Values estimated by a neural network for real and hypothetical materials (not simulated directly).

When the (010) face of orthorhombic Sr2 Te4 Zr1 (#55) (from the bulk band edges) is calculated with ML-DFT-HSE06, the electron affinity (EA) is 4.26 eV.
We ran ML-DFT-r2SCAN on the (111) face of orthorhombic lanthanum yttrium oxide (LaYO3) (#73) (from the bulk band edges) and found that its electron affinity (EA) is 1.11 eV.
We ran ML-DFT-HSE06 on the (151) face of orthorhombic Cs4 S3 Sr1 (#63) (from the bulk band edges) and found that its electron affinity (EA) is 0.29 eV.
We ran ML-DFT-r2SCAN on the (110) surface of PrVO4 (I41/amd) (from the bulk band edges) (remark: 4f levels left out) and found that its electron affinity (EA) is 4.45 eV.